These calculated values have been blurred a little, so none is exact

HfO2 [Pca21], La on Hf's site next to a vacancy of O by approximate HSE06 => binding energy (attraction positive) for La_Hf(-1) + v_O(+1) → La_Hf–v_O(0) 1.2 eV
A-type La2O3, yttrium atom occupying a lanthanum site by approximate HSE06 (remark: a level of Y_La(-1) may be missing) => location of ε(0/-1) above the valence band edge 5.19 eV
m-ZrO2, Ti occupying one Zr site as a nearest neighbour of C on the O sublattice by approximate HSE06 (remark: some electrons of C_O–Ti_Zr(-3) may be the host's own) => CBM-referenced depth of ε(-2/-3) 0.82 eV
alpha-Al2O3 [R-3c], Zr substituting for Al adjacent to Zr on the Al sublattice by approximate HSE06 => binding energy (Fermi level at mid-gap) -0.63 eV
4H-SiC, B on Si's site next to S on C's site by approximate HSE06 => complex binding energy, B_Si(-1) + S_C(+1) → B_Si–S_C(0) 1.54 eV
HfZrO4, P in interstitial configuration in the +5 charge state, ordered ferroelectric by approximate HSE06 (remark: r2SCAN's barrier changed by -0.33 eV from the smaller supercell to the larger, so it may not be converged in the cell's size) => migration barrier (along [1 0 0]) 1.39 eV
β-Ga2O3, Ge at a site normally held by Ga and the N-on-O substitution side by side by approximate HSE06 (remark: the host may rearrange around Ge_Ga–N_O(+3)) => charge transition level (+3/+2) below the conduction band minimum 3.36 eV
diamond-cubic Ge [Fd-3m], B on Ge's site next to Bi on Ge's site by approximate HSE06 => binding energy with pair and constituents neutral 1.21 eV
wurtzite GaN, C occupying one Ga site immediately neighbouring a single F atom replacing N by approximate HSE06 => equilibrium binding energy at mid-gap 1.44 eV
h-BN [P63/mmc], Mg at a B site next to N substituting for B by approximate HSE06 (remark: N_B(+2) may not be converged) => binding energy evaluated at the valence band's top 1.61 eV
wurtzite AlN, Mg_Al-H_i complex by approximate HSE06 => transition level below conduction band (0/-2) 1.72 eV
bixbyite Y2O3, interstitially diffusing He with charge 0 by approximate r2SCAN => migration barrier (in all three dimensions) 1.21 eV
Sc2O3, Ru interstitial with charge +2, bixbyite by approximate r2SCAN (remark: At the highest saddle the closed shell isn't the lowest electronic state; If the spin changes on the way, to 2 unpaired electrons, the barrier in r2SCAN could be as low as 3.01 eV; If the spin changes on the way, to 2 unpaired electrons, the barrier in HSE06 could be as low as 3.08 eV) => kinetic barrier to long-range diffusion (in all three dimensions) 3.43 eV
α-quartz SiO2 [P3221], C_Si-N_O complex by approximate HSE06 (remark: C_Si–N_O(+2) has rearranged away from the named sites; the host may rearrange around C_Si–N_O(+1)) => transition level above valence band (+2/+1) 0.88 eV
bulk 2H-MoS2, F occupying one S site and F occupying one S site on neighbouring sites by approximate HSE06 => binding energy (positive if they attract) (F_S(-1) + F_S(0) → F_S–F_S(-1)) 0.54 eV
zinc-blende GaAs [F-43m], complex of C replacing an As atom and a Li interstitial by approximate HSE06 => binding energy (positive if they attract) (between neutral defects) 1.43 eV